Properties predicted by machine learning for materials that may not exist (not simulated directly)

SnTe(100) on Ac(111) by ML-r2SCAN+rVV10 (remark: this method failed a lab check) → work of separation 1.74 J/m^2
SnSe(100) (Pnma) on CuGaSe2(103), fit 2 by ML-r2SCAN+rVV10 (remark: this method failed a lab check) → work of separation 0.41 J/m^2
PtGe2(110) on trigonal Pr2O3(0001) by ML-r2SCAN+rVV10 (remark: this method failed a lab check) → work of separation 0.85 J/m^2
IrF3(01-12) on monoclinic BiVO4(010) by ML-r2SCAN+rVV10 (remark: this method failed a lab check) → work of separation 1.75 J/m^2
BaHI(001) on AgGaS2(101) by ML-r2SCAN+rVV10 (remark: this method failed a lab check) → work of separation 0.26 J/m^2
F-43m GaSb(100) on Ama2 Sr2GeSe4(100) by ML-r2SCAN+rVV10 (remark: this method failed a lab check) → work of separation 0.59 J/m^2
tetragonal GeO2(110) on AgAlSe2(110) by ML-r2SCAN+rVV10 (remark: this method failed a lab check) → work of separation 0.90 J/m^2
BaSnF6(10-10) on CuGaSe2(110) by ML-r2SCAN+rVV10 (remark: this method failed a lab check) → work of separation 0.32 J/m^2
PtGe2(110) on Bi4Si3O12(110) by ML-r2SCAN+rVV10 (remark: this method failed a lab check) → work of separation 0.85 J/m^2
CuSbS2(001) on CdF2(111) by ML-r2SCAN+rVV10 (remark: this method failed a lab check) → work of separation 0.45 J/m^2
Fm-3m Rh(110) on P-4m2 AlInP2(112) [zincblende (110)] by ML-r2SCAN+rVV10 (remark: this method failed a lab check) → work of separation 3.68 J/m^2
P21/c TaON(100) on Pnma Sr2Sn(100) by ML-r2SCAN+rVV10 (remark: this method failed a lab check) → work of separation 1.30 J/m^2
Na2O(110) on hexagonal CuAlO2(11-20) by ML-r2SCAN+rVV10 (remark: this method failed a lab check) → work of separation 1.56 J/m^2
YbPd(111) on trigonal SiO2(10-10), fit 2 by ML-r2SCAN+rVV10 (remark: this method failed a lab check) → work of separation 3.10 J/m^2
TiAl3(101) on Sb2Te(0001) by ML-r2SCAN+rVV10 (remark: this method failed a lab check) → work of separation 1.60 J/m^2
Ta4AlC3(0001) on InGaP2(112) [zincblende (110)] by ML-r2SCAN+rVV10 (remark: this method failed a lab check) → work of separation 2.95 J/m^2
CoF2(101) on AgCoO2(0001) by ML-r2SCAN+rVV10 (remark: this method failed a lab check) → work of separation 1.06 J/m^2
SrPd2(100) on Pd(111) by ML-r2SCAN+rVV10 (remark: this method failed a lab check) → work of separation 3.00 J/m^2
P4132 Ta3Al2C(100) on F-43m InP(110) by ML-r2SCAN+rVV10 (remark: this method failed a lab check) → work of separation 2.24 J/m^2
Pt(100) on Hf(10-11), fit 2 by ML-r2SCAN+rVV10 (remark: this method failed a lab check) → work of separation 6.47 J/m^2
tetragonal MoO2(100) on TiCoSb(110) by ML-r2SCAN+rVV10 (remark: this method failed a lab check) → work of separation 2.02 J/m^2
BeO(11-20) on WO3(001) by ML-r2SCAN+rVV10 (remark: this method failed a lab check) → work of separation 0.40 J/m^2
GdTaO4(001) on CdP2(100), fit 3 by ML-r2SCAN+rVV10 (remark: this method failed a lab check) → work of separation 0.63 J/m^2
FePt(101) on MgSe(100) by ML-r2SCAN+rVV10 (remark: this method failed a lab check) → work of separation 1.24 J/m^2